amorphous Ga63Na37 by ML-r2SCAN with HSE06's shift (remark: a learned potential made the glass; this method failed a lab check) -> predicted optical band gap (Tauc) 1.47 eV
Mo1 O2 Se2 W1 in P-6m2, hexagonal, O vacancy (V_O) by ML-HSE06 (remark: further charges may be stable) -> (0/-) CTL above the VBM 1.09 eV
β-Al1.25Ga0.75O3/β-Al0.5In0.25Ga1.25O3 on β-Al0.5Ga1.5O3(001) by an ML model of a dielectric-dependent hybrid + SOC (remark: this method failed a lab check) -> conduction band step from β-Al1.25Ga0.75O3 to β-Al0.5In0.25Ga1.25O3 -0.98 eV
LiBaMgAlSiN4 in P42, (100) surface by ML-r2SCAN+rVV10 -> ionization potential 2.45 eV
Sn4SeS3 in Pm by ML-r2SCAN and r2SCAN+rVV10 -> high-frequency dielectric constant 13.3
MgSc4Al6O16 in C2 by ML-HSE06 -> high-frequency dielectric constant 3.24
Al2 Pd8 Zr1 in Immm, orthorhombic by ML-r2SCAN+rVV10 -> incompressibility 175 GPa
amorphous Si52Ca39Ta9 oxynitride with 14% N by ML-HSE06 (remark: a learned potential made the glass) -> predicted Eg (with band tails) 4.53 eV